{"compound": "Na₂Sn₅C₄O₁₉", "space_group": "R3m", "method": "ML-HSE06", "estimated bandgap [eV]": 4.0}
{"compound": "Gd2Zr2O7", "space_group": "P21/c", "method": "ML-DD-r2SCANH with spin-orbit coupling", "estimated bandgap [eV]": 6.5}
{"compound": "RhICl₂", "space_group": "C2/m", "system": "Rh vacancy diffusion, ion charge: 1, path: the easiest", "method": "ML-r2SCAN+rVV10 on a learned potential's paths", "migration energy barrier [eV]": 1.8}
{"compound": "MoRe2As7", "space_group": "I4/mmm", "method": "ML-r2SCAN", "modulus of elasticity in shear [GPa]": 117}
{"compound": "SiSb", "space_group": "Cmc21", "system": "Sb vacancy", "method": "ML-DD-RSH-CAM", "remark": "further charges may be stable", "acceptor ionization energy (0/-1) [eV]": 0.3}
{"compound": "monolayer PtTe2 on In(101)", "method": "ML-r2SCAN+rVV10", "work of separation without relaxation [J/m²]": 0.6}
{"compound": "TiF₂ (titanium difluoride)", "space_group": "P4₂/mnm", "method": "ML-r2SCAN+U and HSE06", "static dielectric constant": 5.5}
{"compound": "Co₂Si on Si (100), with Al segregation", "method": "ML-r2SCAN", "interface energy [J/m²]": 0.6}
{"compound": "Co₃Cu₃Pd₂O₈", "space_group": "Pbca", "method": "ML-r2SCAN+U", "estimated bandgap [eV]": 0.8}
{"compound": "Li6MgTe4", "space_group": "P42/nmc", "system": "(001) surface", "method": "ML-r2SCAN", "valence band maximum below the vacuum level [eV]": 5.0}
{"compound": "amorphous hafnium tantalum oxide (Ta/(Hf+Ta) = 0.42)", "method": "ML-r2SCAN+rVV10", "remark": "a learned potential made the glass", "density [g/cm^3]": 8.8}
{"compound": "t-HfO₂ (001) deposited on cubic SrPd₂ (100)", "method": "ML-r2SCAN+rVV10", "remark": "this method failed a lab check", "work per unit area to separate the interface into two free surfaces [J/m²]": 1.5}
{"compound": "Ca8Mg4SbS10I", "space_group": "P-42m", "method": "ML-HSE06", "estimated bandgap [eV]": 2.0}
{"compound": "monolayer WSi₂N₄ on a CuZn (110) electrode", "method": "ML-r2SCAN+rVV10 with HSE06 band edges", "remark": "this method failed a lab check", "electron Schottky barrier [eV]": 1.5}
{"compound": "LaP₃O₉ (lanthanum metaphosphate)", "space_group": "C222₁", "method": "ML-HSE06", "electronic part of the relative permittivity (εel)": 2.5}
{"compound": "AgZnGaTe₃", "space_group": "Cm", "system": "Li_Zn", "method": "ML-HSE06", "remark": "further charges may be stable", "acceptor ionization energy (0/-1) [eV]": 0.0}